Estimated by a model fitted to DFT

At the surrogate HSE06 level, a nearest-neighbor pair of a Cu interstitial and Ge on the Sn site in rutile SnO2 (remark: shallow levels aren't counted) shows a transition level below conduction band (+3/+2) of 2.72 eV.